amorphous Si60W23P17 oxide was studied in ML-r2SCAN+rVV10 (remark: a learned potential made the glass), where its formation energy E_f equals -2.61 eV atom⁻¹.